Machine-learning estimates, not calculations

low quartz (SiO2), (Na_i + Zn_Si) complex
functional: ML-predicted HSE
binding energy (positive if they attract) (Zn_Si(0) + Na_i(+1) → Zn_Si–Na_i(+1)): 0.67 eV

wurtzite GaN, (F_i + S_N) complex
functional: ML-estimated HSE
binding energy (positive if they attract) (between neutral defects): 3.19 eV

alpha-SnO (P4/nmm, no. 129), (Y_Sn + In_Sn) complex
functional: ML-predicted HSE
binding energy (positive if they attract) (Fermi level at the conduction band's bottom): 0.24 eV

zinc-blende Si0.5Ge0.5, (Fe_i + P_Ge) complex, ordered alloy
functional: surrogate HSE
binding energy (positive if they attract) (P_Ge(+1) + Fe_i(+1) → P_Ge–Fe_i(+2)): -0.3 eV